Surrogate-model predictions

| Crystal | Theory | Remark | Result |
|---|---|---|---|
| ZrTe (112̄0) (P6̄m2)/TiIr₃ (100) (Pm3̄m) junction | ML-predicted r2SCAN+rVV10 | - | interface separation energy 3.43 J/m^2 |
| BaMoO₃ (100) (Pm3̄m)/TiAl (110) (P4/mmm) junction | ML-predicted r2SCAN+rVV10 | - | interface separation energy 3.54 J/m^2 |
| InTe (110) (Fm3̄m)/Mo₂GaC (0001) (P6₃/mmc) junction | ML-predicted r2SCAN+rVV10 | - | interface separation energy 2.83 J/m^2 |
| BaPbO₃ (121) (Imma)/Al₅C₃N (0001) (P6₃/mmc) junction | ML-predicted r2SCAN+rVV10 | - | interface separation energy 1.52 J/m^2 |
| Cmc21 Ge2ON2(110) on Pca21 ZrO2(210) | ML-predicted r2SCAN+rVV10 | - | interface separation energy 2.08 J/m^2 |
| Pmmn TaNi3(001) on Pm-3m ThTe(110) | ML-predicted r2SCAN+rVV10 | - | interface separation energy 2.94 J/m^2 |
| Pt3Sn(111) on Ti-ended Ti3AlC2(0001) (312 MAX structure) | ML-predicted r2SCAN+rVV10 | this method has passed no lab check, and failed one on pairs that react | work of interfacial separation per unit area 4.98 J/m^2 |
| TbAs (100) (Fm3̄m)/PbBi₂S₄ (001) (Pnma) junction | ML-predicted r2SCAN+rVV10 | this method failed a lab check: work of separation | interface separation energy 0.7 J/m^2 |
| Ca₂Ge (011) (Pnma)/TiO₂ (101) (I4₁/amd) junction | ML-predicted r2SCAN+rVV10 | - | interface separation energy 1.67 J/m^2 |
| BaAg₂ (011) (Imma)/CoGa (110) (Pm3̄m) junction | ML-predicted r2SCAN+rVV10 | - | interface separation energy 1.64 J/m^2 |
| LuIr₂ (111) (Fd3̄m)/InSb (111)A (F4̄3m) junction | ML-predicted r2SCAN+rVV10 | this method failed a lab check: work of separation | interface separation energy 2.53 J/m^2 |
| P-62m CaAgP(10-10) on Pm-3m BaSnO3(100) | ML-predicted r2SCAN+rVV10 | - | interface separation energy 2.15 J/m^2 |
| Pd (111) (Fm3̄m)/SrSn (010) (Cmcm) junction | ML-predicted r2SCAN+rVV10 | - | interface separation energy 2.31 J/m^2 |
| Zr₂InN (101̄0) (P6₃/mmc)/Ag₃AsS₄ (010) (Pmn2₁) junction | ML-predicted r2SCAN+rVV10 | this method failed a lab check: work of separation | interface separation energy 1.88 J/m^2 |
| Cr (110) (Im3̄m)/Ba₃MgNb₂O₉ (011̄1) (P3̄m1) junction | ML-predicted r2SCAN+rVV10 | this method failed a lab check: work of separation | interface separation energy 2.23 J/m^2 |
| WSi₂ (101) (I4/mmm)/NdCd (111) (Pm3̄m) junction | ML-predicted r2SCAN+rVV10 | - | interface separation energy 2.7 J/m^2 |
| F-43m InSb(110) on P42/mnm SnO2(110) | ML-predicted r2SCAN+rVV10 | - | interface separation energy 1.06 J/m^2 |
| Cu₃NbS₄ (100) (P4̄3m)/AgScSe₂ (101̄4) (P3̄m1) junction | ML-predicted r2SCAN+rVV10 | - | interface separation energy 0.9 J/m^2 |
| Mg (101̄0) (P6₃/mmc)/NbGa₃ (001) (I4/mmm) junction | ML-predicted r2SCAN+rVV10 | - | interface separation energy 2.23 J/m^2 |
| Hf₂N₂S (011̄1) (P3̄m1)/SiO₂ (110) (I4̄2d) junction | ML-predicted r2SCAN+rVV10 | - | interface separation energy 1.68 J/m^2 |
| I4/mcm Mo5Si3(110) on P63/mcm Hf5Si3(10-10) | ML-predicted r2SCAN+rVV10 | - | interface separation energy 4.07 J/m^2 |
| Pnma TiSi(001) on Pm-3m TmIn3(111) | ML-predicted r2SCAN+rVV10 | - | interface separation energy 2.04 J/m^2 |
| Ti₂N (210) (P4₂/mnm)/AgGaTe₂ (103) (I4̄2d) junction | ML-predicted r2SCAN+rVV10 | this method failed a lab check: work of separation | interface separation energy 2.47 J/m^2 |
| PdCoO₂ (0001) (R3̄m)/YbPd (111) (Pm3̄m) junction | ML-predicted r2SCAN+rVV10 | - | interface separation energy 4.04 J/m^2 |
| Zr (0001) (P6₃/mmc)/KZnF₃ (110) (Pm3̄m) junction | ML-predicted r2SCAN+rVV10 | this method failed a lab check: work of separation | interface separation energy 2.29 J/m^2 |
| Ir (110) (Fm3̄m)/Li (100) (Im3̄m) junction | ML-predicted r2SCAN+rVV10 | - | interface separation energy 3.76 J/m^2 |
| CoGe₂ (110) (Cmce)/ZnCl₂ (100) (Pna2₁) junction | ML-predicted r2SCAN+rVV10 | this method failed a lab check: work of separation | interface separation energy 0.96 J/m^2 |
| HoTe (100) (Fm3̄m)/YGe (001) (Cmcm) junction | ML-predicted r2SCAN+rVV10 | - | interface separation energy 1.11 J/m^2 |
| Nb₃Au (111) (Pm3̄n)/ZnS (101̄0) (P6₃mc) [4H polytype] junction | ML-predicted r2SCAN+rVV10 | this method failed a lab check: work of separation | interface separation energy 2.24 J/m^2 |
| Sn (100) on ZnGa₂O₄ (001) (spinel structure) | ML-predicted r2SCAN+rVV10 | this method failed a lab check: a work of adhesion's change between two substrates | work of interfacial separation per unit area 0.76 J/m^2 |
| I41/amd MoB(001) on P4/nmm ZrSiS(001) | ML-predicted r2SCAN+rVV10 | - | interface separation energy 1.04 J/m^2 |
| ZnAl₂O₄ (110) (Fd3̄m)/MgO (100) (Fm3̄m) junction | ML-predicted r2SCAN+rVV10 | - | interface separation energy 1.09 J/m^2 |